{"formula": "hexagonal Sr2(NO3)(OH)3", "sg": "P-62m, No. 189", "xc": "ML-HSE06", "predicted VBM–CBM gap [eV]": 4.64}
{"formula": "orthorhombic ZrSi2(001) on tetragonal CuInSe2(103)", "xc": "ML-r²SCAN+rVV10", "remark": "this method failed a lab check", "interfacial work of separation [J/m2]": 1.27}
{"formula": "BaNiBi", "sg": "P-6m2", "case": "(11-22) surface", "xc": "ML-r2SCAN", "vacuum work function [eV]": 3.13}
{"formula": "In0.9375Ga0.0625As/Cd0.6875Mg0.3125S0.75Te0.25, pseudomorphic on Zn0.375Cd0.625Se(001)", "xc": "ML-HSE06 + spin-orbit coupling", "remark": "this method failed a lab check", "band offset VBM(In0.9375Ga0.0625As) − VBM(Cd0.6875Mg0.3125S0.75Te0.25) [eV]": 0.91}
{"formula": "C8H14N2O9Sr", "sg": "C2/c", "xc": "ML-r²SCAN+rVV10", "effective mass of a hole (m*_h) [m₀]": 9.6}
{"formula": "Y6ZrS8", "sg": "Fm-3m", "xc": "ML-r2SCAN", "predicted VBM–CBM gap [eV]": 0.00}
{"formula": "trigonal CaMnSb2", "sg": "P-3m1, No. 164", "case": "(11-20) slab", "xc": "ML-r²SCAN+rVV10", "E_surf [J/m2]": 0.87}
{"formula": "orthorhombic Lu3Bi5PdO14", "sg": "C222, No. 21", "xc": "ML-r2SCAN", "electron band mass [m₀]": 1.65}